ML estimates for known or invented materials (not first-principles results):

When Mg2 Pd2 Pt1 (space group I4/mmm, no. 139) is calculated with ML-DFT-PBEsol, the predicted band gap is 0.00 eV.